Values estimated by a neural network for possibly hypothetical materials (not first-principles results).

ML-DFT-r2SCAN predicts that the (10-14) surface of LaWN3 (R3c) has a surface energy of 1.5 J/m².
ML-r²SCAN+rVV10 predicts that monolayer WSSe (S side down) on Pd(111) has a unrelaxed work of separation of 1.3 J/m².